crystal	symmetry	case	method	remark	result
amorphous 50.7SiO2·20.9Ta2O5·16.4Al2O3·11.9Nb2O5	-	-	ML-r2SCAN+rVV10	a learned potential made the glass	elastic modulus (E) 74 GPa
amorphous Sb27As10Te63	-	-	ML-r2SCAN with HSE06's shift	a learned potential made the glass; this method failed a lab check	predicted Tauc gap 0.61 eV
Al3BGa12Si6Ti2	#99	-	ML-r2SCAN meta-GGA	without LO-TO splitting	ω_max(Γ) 516 cm^-1
amorphous Ni58Ti42 oxide	-	-	ML-r2SCAN with HSE06's shift	a learned potential made the glass; this method failed a lab check	predicted Tauc gap 3.94 eV
NiRhSi2Sr	#119	-	ML-r2SCAN meta-GGA	-	bulk elastic modulus 84 GPa
amorphous 79TiO2·11ZnO·10HfO2	-	-	ML-r2SCAN+rVV10	a learned potential made the glass	gravimetric density 4.75 g cm⁻³
InAlP2 (001) contacted by Ga	-	-	ML-r2SCAN meta-GGA	-	interface energy 0.32 J/m²
amorphous 63SiO2·31GeO2·6CaO	-	-	ML-r2SCAN+rVV10	a learned potential made the glass	elastic modulus (E) 60 GPa
a-(In2O3)0.65(Ga2O3)0.35	-	-	ML-r2SCAN+rVV10	a learned potential made the glass	ΔEf -1.86 eV/atom
B4Co2Os2Zr	#77	-	ML-r2SCAN meta-GGA	-	bulk elastic modulus 285 GPa
single-layer InSe on a TiTe2 electrode	-	-	ML-r2SCAN+rVV10	-	work of separation without relaxation 0.25 J/m²
AlLa2	#129	(103) slab	an ML model of the study of adsorption in HSE06 (starting from r2SCAN's structures)	-	adsorption energy E_ads of H at the HSE06 level -0.95 eV
BeMgTe2	#122	(112) slab	ML-r2SCAN meta-GGA	-	valence band maximum below the vacuum level 5.76 eV
Ga2N5NbSr2	#164	neutral nitrogen vacancy, N-rich	ML-r2SCAN meta-GGA	-	defect formation energy 1.00 eV
BiO6ScTa	#102	-	ML-r2SCAN meta-GGA	-	formation energy -2.60 eV/atom
MoZnZr	#166	-	ML-r2SCAN meta-GGA	-	formation energy -0.18 eV/atom